| Formula | Space group | Case | Functional | Remark | Result |
|---|---|---|---|---|---|
| rock salt-structured ScN(001) covered by Ag(001) | - | - | ML-r²SCAN+rVV10 | this method failed a lab check | separation work 1.06 J m⁻² |
| Cu2MgSnSe4 | I-4 | Cu vacancy | ML-r²SCAN with HSE06 band edges | further charges may be stable | trap level E_t − E_v (0/1−) 0.04 eV |
| Ni3Ge/Cd2SeTe(110) Schottky junction | - | - | ML-r²SCAN with HSE06 band edges | this method failed a lab check | n-type barrier height -0.14 eV |
| orthorhombic Hf3Ta3Si3Ni4Ge3 | Pmm2 | - | ML-r2SCAN | - | predicted bandgap energy 0.00 eV |
| cubic C(110) deposited on cubic ZnSe(110) | - | - | ML-r²SCAN+rVV10 with HSE06 band edges | - | valence band lineup (C measured from ZnSe) 0.40 eV |
| orthorhombic Ba15TiB2O20 | Pmm2 | - | ML-r²SCAN and r²SCAN+rVV10 | - | optical dielectric constant 3.69 |
| monoclinic Cs3YBi2S6 | C2/m | - | ML-r²SCAN+rVV10 | - | predicted bandgap energy 2.36 eV |
| non-crystalline Te-Ge-Co (21 at.% Ge and 20 at.% Co, balance Te) | - | - | ML-r²SCAN with HSE06's shift | a learned potential made the glass; this method failed a lab check | predicted E_g (Tauc) 0.90 eV |
| hexagonal LaScGe3 (20-21) surface | P63/mmc | - | an ML model of the study of adsorption in HSE06 (starting from r²SCAN's structures) | - | OH adsorption energy (HSE06) -1.61 eV |
| TiCr2/N-terminated diamond(100) Schottky junction | - | - | ML-r2SCAN | - | energy per unit interface area 1.55 J m⁻² |
| Na5TlCo2S2P6O24 | C2/c | - | ML-r²SCAN+U | - | formation energy -2.23 eV per atom |
| Ru3Sn on amorphous HfO2 | - | - | ML-r2SCAN | a learned potential made the glass | rigid work of separation 0.77 J m⁻² |
| amorphous SiO2/HfO2 with a mixed-oxide dipole layer (75% Bi, 25% Mo) | - | - | ML-r2SCAN | a learned potential made the glass; this method failed a lab check; the HfO2 is largely crystalline | change in threshold voltage -0.588 V |
| tetragonal Mn3Pd2 | P4/mbm | - | ML-r2SCAN | - | intrinsic resistivity at 300 K 23.7 μΩ·cm |
| trigonal CsZnFe2GeO6 | P3 | - | ML-r²SCAN+U | - | effective mass of holes 22.3 m_0 |
| orthorhombic Cu3MoO6 | Cmme | - | ML-r2SCAN | - | static relative permittivity 9.9 |